Estimated by a model fitted to DFT

With ML-estimated r2SCAN+rVV10, we obtain for Pbam Ru5Si3(010) on Fm-3m VH2(111) a separation work of 2.91 J/m2.
With ML-estimated r2SCAN+rVV10, we obtain for a film of P63/mmc Re(0001) on Imm2 SrSi6N8(100) (remark: this method failed a lab check: work of separation) a separation work of 2.73 J/m2.
With ML-estimated r2SCAN+rVV10, we obtain for a film of I4/mcm Ta2Ni(110) on Fm-3m Ag(110) a separation work of 3.45 J/m2.
Calculations on a film of P-3m1 NiTe2(0001) on Pnma GdAlO3(110) with ML-estimated r2SCAN+rVV10 (remark: this method failed a lab check: work of separation) yield a separation work of 0.36 J/m2.
With ML-estimated r2SCAN+rVV10, we obtain for a film of Pbam Y4C5(100) on Pm-3m HfIr3(110) a separation work of 3.28 J/m2.
With ML-estimated r2SCAN+rVV10, we obtain for a film of P21/m Bi2In4S9(001) on R-3m SrCN2(01-12) a separation work of 0.82 J/m2.
Calculations on a film of P-62m Pd2Si(10-10) on R-3m MgCN2(01-12) with ML-estimated r2SCAN+rVV10 (remark: this method failed a lab check: work of separation) yield a separation work of 0.61 J/m2.
With ML-estimated r2SCAN+rVV10, we obtain for a film of Fd-3m YIr2(100) on Pm-3m ScRh3(110) a separation work of 3.99 J/m2.
With ML-estimated r2SCAN+rVV10, we obtain for P63mc CdSe(11-20) on R-3m RbNdO2(10-14) a separation work of 0.67 J/m2.
Calculations on a film of I-42m Cu2ZnSiTe4(001) on Fm-3m BaO(100) with ML-estimated r2SCAN+rVV10 yield a separation work of 0.63 J/m2.
Calculations on P6/mmm YSi2(10-11) on Pnma PdSi(101) with ML-estimated r2SCAN+rVV10 yield a separation work of 1.91 J/m2.
Calculations on a film of P42/mmc PtS(101) on Fm-3m MnS(100) with ML-estimated r2SCAN+rVV10 yield a separation work of 1.13 J/m2.
Calculations on a film of Pm-3m RbCaF3(110) on Imma Zn2SnO4(100) [spinel (110)] with ML-estimated r2SCAN+rVV10 yield a separation work of 1.44 J/m2.
Calculations on a film of Pnma CaMnO3(010) on P-4m2 Si3Ge(110) [diamond structure (100)] with ML-estimated r2SCAN+rVV10 yield a separation work of 2.87 J/m2.
With ML-estimated r2SCAN+rVV10, we obtain for a film of I41md TaAs(001) on I-42m V3S(110) a separation work of 4.16 J/m2.
With ML-estimated r2SCAN+rVV10, we obtain for a film of P4/nmm ZrS(001) on Fm-3m Yb(100) a separation work of 1.09 J/m2.
With ML-estimated r2SCAN+rVV10, we obtain for a film of P4/nmm Ta2Se(001) on Fm-3m PbSe(110) (remark: this method failed a lab check: work of separation) a separation work of 0.47 J/m2.
With ML-estimated r2SCAN+rVV10, we obtain for F-43m InP(111)A on C2/m As2Te3(001) a separation work of 0.57 J/m2.
Calculations on a film of P-6m2 TaN(11-20) on P4/nmm HfSiS(001) with ML-estimated r2SCAN+rVV10 yield a separation work of 1.64 J/m2.
With ML-estimated r2SCAN+rVV10, we obtain for a film of R-3m LiPb(11-20) on P4/nmm SrTiN2(001) (remark: this method failed a lab check: work of separation) a separation work of 0.67 J/m2.
With ML-estimated r2SCAN+rVV10, we obtain for a film of P6/mmm BaAg5(10-10) on Immm K2PtS2(001) (remark: this method failed a lab check: work of separation) a separation work of 0.45 J/m2.
Calculations on a film of Pm-3m NbIr3(110) on P6/mmm YSi2(10-11) with ML-estimated r2SCAN+rVV10 yield a separation work of 4.29 J/m2.
With ML-estimated r2SCAN+rVV10, we obtain for I4/mmm TiH2(101) on P63/mmc Er(10-11) a separation work of 2.25 J/m2.
With ML-estimated r2SCAN+rVV10, we obtain for a film of Fm-3m Ag(111) on Fd-3m ZnCr2O4(111) (remark: this method failed a lab check: work of separation) a separation work of 1.05 J/m2.
Calculations on a film of Pm-3m Ni3Ge(100) on P-31m CdAs2O6(10-10) with ML-estimated r2SCAN+rVV10 (remark: this method failed a lab check: work of separation) yield a separation work of 3.24 J/m2.
With ML-estimated r2SCAN+rVV10, we obtain for a film of Pm-3m Ba3SnO(110) on Fm-3m Mg2Ge(110) (remark: this method failed a lab check: work of separation) a separation work of 0.84 J/m2.
Calculations on a film of R-3m CuFeO2(01-12) on P4/nmm BiOI(001) with ML-estimated r2SCAN+rVV10 yield a separation work of 0.29 J/m2.
Calculations on CuZn(110) in contact with N-ended MoN(11−20) with ML-estimated r2SCAN+rVV10 (remark: this method has passed no lab check, and failed one on pairs that react) yield an ideal work of separation (W_sep) of 1.26 J/m2.
Calculations on a film of P4/mmm NbIr(110) on P63/mmc Dy(10-10) with ML-estimated r2SCAN+rVV10 yield a separation work of 3.56 J/m2.
With ML-estimated r2SCAN+rVV10, we obtain for Ce(001) in contact with Sc2Si2O7(110) (remark: this method failed a lab check: a work of adhesion's change between two substrates) an ideal work of separation (W_sep) of 1.3 J/m2.
With ML-estimated r2SCAN+rVV10, we obtain for a film of Pmmn Cu3Sn(100) on Fd-3m LuIr2(110) a separation work of 3.25 J/m2.
With ML-estimated r2SCAN+rVV10, we obtain for a film of Pbcn CaNb2O6(010) on Pm-3m K3OI(110) a separation work of 0.5 J/m2.